The ML-estimated lattice constant a of TiZnRh2 (Fm-3m) is on the order of 0.904 nm.

# ML-estimated lattice constant a of Co0.8Ni0.2Ga (P213, #198): 0.3090 nm